Estimated by a model fitted to DFT

Im-3m Fe(110) on P6/mmm MgB2(10-11) by ML-predicted r2SCAN+rVV10 → work of separation 3.66 J/m²
P42/mnm CrO2(101) on Fd-3m TiW(111) [bcc (111)] by ML-predicted r2SCAN+rVV10 → work of separation 5.34 J/m²
Ti3AlC2(0001) on Zn2SnO4(101) [spinel (111)] by ML-predicted r2SCAN+rVV10 (remark: this method failed a lab check: work of separation) → work of separation 3.23 J/m²
Im-3m Ta(100) on Pna21 MgSiN2(100) by ML-predicted r2SCAN+rVV10 (remark: this method failed a lab check: work of separation) → work of separation 2.71 J/m²
F-43m ThNiSn(110) on Cmc21 Ag2GeS3(100) by ML-predicted r2SCAN+rVV10 → work of separation 1.96 J/m²
Ni2In3(10-10) on BaTe3(100) by ML-predicted r2SCAN+rVV10 (remark: this method failed a lab check: work of separation) → work of separation 1.43 J/m²
PtSn2(111) on YbIn(111) by ML-predicted r2SCAN+rVV10 → work of separation 1.67 J/m²
CuAl2(110) on NiMnSb(100) by ML-predicted r2SCAN+rVV10 → work of separation 2.97 J/m²
Mo(110) on top of BaO-terminated BaSnO3(001) by ML-predicted r2SCAN+rVV10 (remark: this method failed a lab check: a work of adhesion's change between two substrates) → work of separation 1.07 J/m²
SrCaGe(001) on CdAs2(100) by ML-predicted r2SCAN+rVV10 → work of separation 1.8 J/m²
Rb2SnCl6(111) on MgI2(0001) by ML-predicted r2SCAN+rVV10 → work of separation 0.21 J/m²
Imm2 SrSi6N8(110) on P63mc AlN(10-10) by ML-predicted r2SCAN+rVV10 → work of separation 2.05 J/m²
AlAs(110) on HoN(100) by ML-predicted r2SCAN+rVV10 → work of separation 1.01 J/m²
HfTe5(010) on Ti4O5(101) by ML-predicted r2SCAN+rVV10 → work of separation 1.78 J/m²
ZrC(100) on KF(100) by ML-predicted r2SCAN+rVV10 (remark: this method failed a lab check: work of separation) → work of separation 0.4 J/m²
Al(001) on TaN(10−11) (ε-TaN structure) by ML-predicted r2SCAN+rVV10 (remark: this method has passed no lab check, and failed one on pairs that react) → work of separation 2.64 J/m²
CrN(100) on Sr3Sn2O7(100) by ML-predicted r2SCAN+rVV10 → work of separation 1.22 J/m²
Re(0001) on top of CaMoO4(001) by ML-predicted r2SCAN+rVV10 (remark: this method failed a lab check: a work of adhesion's change between two substrates) → work of separation 1.09 J/m²
Ga(010) on top of rutile-type TiO2(100) by ML-predicted r2SCAN+rVV10 (remark: this method failed a lab check: a work of adhesion's change between two substrates) → work of separation 0.53 J/m²
Y2C(10-14) on TiAlN2(001) [rock salt (100)] by ML-predicted r2SCAN+rVV10 → work of separation 1.72 J/m²
TiAl(110) on monoclinic ZrO2(111) by ML-predicted r2SCAN+rVV10 (remark: this method failed a lab check: work of separation) → work of separation 1.64 J/m²
Pt2Te3(0001) on LaSF(001) by ML-predicted r2SCAN+rVV10 (remark: this method failed a lab check: work of separation) → work of separation 0.33 J/m²
Ti4O5(001) on Ni3S2(10-11) by ML-predicted r2SCAN+rVV10 → work of separation 2.2 J/m²
TlCl(110) on SiS2(010) by ML-predicted r2SCAN+rVV10 → work of separation 0.23 J/m²